{"compound": "cubic Tl2PdBr6", "space_group": "Fm-3m, cubic", "method": "ML-HSE06", "ε_inf": 6.1}
{"compound": "triclinic ordered In0.25Ga1.75O3", "space_group": "P-1, triclinic", "system": "Br incorporated on the O sublattice (Br_O)", "method": "ML-HSE06", "remark": "further charges may be stable", "(1+/0) defect level above the top of the valence band [eV]": 3.9}
{"compound": "In0.75Ga0.25As/InSb, coherently strained to (001)-oriented InP", "method": "ML-HSE06+SOC", "remark": "this method failed a lab check", "valence band offset ΔEv (positive if lower in the second layer) [eV]": -1.1}
{"compound": "monoclinic (S2)SnF5", "space_group": "C2, monoclinic", "method": "ML-r2SCAN+rVV10 and HSE06", "static εr": 7}
{"compound": "P63/mmc La(0001) on I-42d AgGaSe2(101)", "method": "ML-r2SCAN+rVV10 with HSE06 band edges", "remark": "this method failed a lab check", "n-type Schottky barrier [eV]": 0.0}
{"compound": "AlAs(110) covered by CuS2", "method": "ML-r2SCAN", "interface energy per unit area [J/m²]": -0.1}
{"compound": "non-crystalline SiSrAlOxNy (Si:Sr:Al = 75:17:8, O:N = 88:12)", "method": "ML-r2SCAN+rVV10", "remark": "a learned potential made the glass", "energy of formation [eV atom⁻¹]": -2.8}
{"compound": "Ca5Nb2ICl", "space_group": "Aea2", "method": "ML-r2SCAN", "K0 [GPa]": 32}
{"compound": "rhombohedral YSc(BO3)2", "space_group": "R-3, rhombohedral", "method": "ML-HSE06", "estimated E_gap [eV]": 6.6}
{"compound": "amorphous Si72Ca28 oxynitride with 74% N", "method": "ML-r2SCAN+rVV10", "remark": "a learned potential made the glass", "tensile modulus [GPa]": 150}
{"compound": "tetragonal Mg14CoMnO16", "space_group": "P4/mmm, tetragonal", "system": "neutral missing Mn atom (v_Mn), Mn-rich conditions", "method": "ML-r2SCAN+U", "defect formation energy [eV]": 2.2}
{"compound": "monoclinic BaBiO3", "space_group": "C2/m, monoclinic", "system": "H interstitial (H_i), at the allowed chemical potentials that minimize its formation energy", "method": "ML-r2SCAN with HSE06 band edges", "remark": "further charges may be stable", "formation energy (EF = Eg/2) [eV]": 0.7}
{"compound": "trigonal CeCrSbO6", "space_group": "P-31c, trigonal", "method": "ML-HSE06", "estimated E_gap [eV]": 2.6}
{"compound": "tetragonal DySe2(111) surface", "space_group": "P4/nmm, tetragonal", "method": "ML-r2SCAN+rVV10", "workfunction [eV]": 4.6}
{"compound": "Mn3Zn3Ru7Rh9", "space_group": "Cm", "method": "ML-r2SCAN", "estimated E_gap [eV]": 0.0}
{"compound": "hexagonal SrAs", "space_group": "P-62m, hexagonal", "system": "C incorporated on the As sublattice (C_As), at the allowed chemical potentials that minimize its formation energy", "method": "ML-r2SCAN+rVV10 with HSE06 band edges", "remark": "further charges may be stable", "formation energy (EF = Eg/2) [eV]": 3.7}
{"compound": "tetragonal Sr2ScO3", "space_group": "P4/nmm, tetragonal", "method": "ML-r2SCAN", "K0 [GPa]": 93}
{"compound": "laurionite-type Ba(OH)I", "system": "K incorporated on the Ba sublattice (K_Ba), at the allowed chemical potentials that minimize its formation energy", "method": "ML-r2SCAN+rVV10 with HSE06 band edges", "remark": "further charges may be stable", "formation energy (EF = Eg/2) [eV]": 0.3}
{"compound": "AlP/Al0.4375Ga0.5625As, coherently strained to (110)-oriented GaP", "method": "ML-HSE06+SOC", "remark": "this method failed a lab check", "valence band offset ΔEv (positive if lower in the second layer) [eV]": -1.1}
{"compound": "amorphous Ge24S62Te14", "method": "ML-r2SCAN with HSE06's shift", "remark": "a learned potential made the glass; this method failed a lab check", "estimated Tauc optical gap [eV]": 1.7}
{"compound": "orthorhombic CdSbS2Cl", "space_group": "Pnma, orthorhombic", "system": "Tb incorporated on the Cd sublattice (Tb_Cd)", "method": "ML-r2SCAN with HSE06 band edges", "remark": "further charges may be stable; 4f levels left out", "(1+/0) defect level above the top of the valence band [eV]": 2.3}
{"compound": "orthorhombic Na2TlSb4", "space_group": "Pbam, orthorhombic", "method": "ML-r2SCAN+rVV10", "K0 [GPa]": 27}
{"compound": "monoclinic LuLa3O6", "space_group": "C2, monoclinic", "system": "missing O atom (v_O)", "method": "ML-DD-RSH-CAM", "remark": "further charges may be stable", "(1+/0) defect level above the top of the valence band [eV]": 5.0}
{"compound": "non-crystalline Al0.44Si0.31La0.21Y0.04O1.655", "method": "ML-r2SCAN", "remark": "a learned potential made the glass", "ΔEf [eV atom⁻¹]": -3.2}